Neural-network predictions for real and hypothetical materials

We ran ML-DFT-r2SCAN on Nd$_3$CoGaS$_7$ (Pccn) (remark: 4f levels left out) and found that its predicted band gap is 0.89 eV. When Ca$_8$Be$_{21}$Zn$_3$O$_{32}$(10$\bar{1}$0) surface (P$\bar{6}$2c) is calculated with ML-DFT-r2SCAN, the surface energy is 1.45 J/m2. We ran ML-r2SCAN+rVV10 and HSE06 on Ta$_3$AtSe$_3$I$_2$ (Cc) and found that its static permittivity is 11.2. When Bi (01$\bar{1}$2)/CuPN$_2$ (110), coincidence cell 2 is calculated with ML-r2SCAN+rVV10 with HSE06 band edges (remark: this method failed a lab check), the electron barrier is 2.16 eV. When Fr$_4$Sr$_3$CaBi$_4$ (R3) is calculated with ML-r2SCAN+rVV10, the hole mass is 2.69 m_e. When Zr$_2$Cu$_5$Mo$_3$W$_5$O$_{30}$ (P$\bar{1}$) (300 K) is calculated with ML-r2SCAN+rVV10, the isotopically pure lattice thermal conductivity is 2.07 W/(m K). When a single Fr ↔ Gd site swap in FrGd$_2$F$_7$ (Cmmm) (charge: 0) is calculated with ML-DFT-r2SCAN, the energy to exchange two nearby atoms is 2.76 eV. We ran an ML model of a dielectric-dependent hybrid + spin-orbit coupling on β-Al0.75In0.5Ga0.75O3/β-Ga2O3 on β-Al1.25In0.5Ga0.25O3(−201) (remark: this method failed a lab check) and found that its hole barrier from the first layer into the second is 0.26 eV.